All values below are estimates from a machine-learned model of what the named method would give, not calculations or measurements. Some random noise has been added.

Estimated HSE06 predicts the pairing energy (isolated neutral defects minus neutral pair, positive if bound) for the nearest-neighbour pair of the Mn_Ca substitutional defect and Ni occupying one Ca site in fluorite CaF2 to be 1.4 eV.
Note on a complex of the Mg_Te substitutional defect and the Na adatom at nearest-neighbour separation in monolayer MoTe2 (remark: all defects neutral): pair binding energy with estimated HSE06 is about 1.4 eV.
Within the estimated HSE06 approximation, the neutral-pair binding energy for the Ge_Ti substitutional defect adjacent to the Cu_Ti substitutional defect in SrTiO3 takes the value 0.01 eV.
Note that the estimated HSE06 defect-defect binding energy for the Be vacancy with Ag at an interstitial site as its nearest neighbour in BeO (P63mc) (remark: all defects neutral) is about 11.7 eV.
The estimated HSE06 binding energy (energy released when two neutral defects form a neutral pair) for the 1NN complex of an extra S atom between lattice sites with Sc substituting for N in orthorhombic Si2N2O is 3.7 eV.
In this work, the pair binding energy for the first-neighbour pair formed by one Ru atom in an interstitial position and Pd occupying one Al site in zinc-blende AlAs (remark: all defects neutral) at the estimated HSE06 level is 1.02 eV.
Result for a pair of adjacent defects in SnO (P4/nmm) comprising the Na interstitial and the Pd interstitial, estimated HSE06 level, pair stabilization energy (energy saved by combining two neutral defects into a neutral complex): 0.96 eV.
Density functional theory with estimated HSE06 puts the defect binding energy (pair and separate parts all uncharged, positive means bound) for a defect pair in bulk hexagonal BN with one Zr atom in an interstitial position next to interstitial N at 4.49 eV.
Based on estimated HSE06, the binding energy (energy released when two neutral defects form a neutral pair) for Ti on the Ge sublattice and Cu at a site normally held by Ge side by side in rutile GeO2 is estimated at about 0.3 eV.
Going by estimated HSE06, the association energy (energy released on pairing, with all species neutral) for the 1NN complex of Ru at an interstitial site with interstitial Li in bulk 2H-MoS2 should be 0.35 eV.
According to estimated HSE06, the neutral-pair binding energy (positive when the pair is more stable than its separate neutral parts) for a single Ge atom replacing Mg in the first coordination shell of an interstitial B atom in MgO (Fm-3m) equals 3.0 eV.
In estimated HSE06, the binding energy (cost of moving the two defects far apart, all species neutral) associated with the first-neighbour pair formed by interstitial Zn and the H-on-As substitution in zinc-blende BAs is 4.66 eV.
The estimated HSE06 functional places the binding energy (cost of moving the two defects far apart, all species neutral) for a pair of adjacent defects in GaSb (F-43m) comprising interstitial Pd and Se on the Sb sublattice at about 0.5 eV.
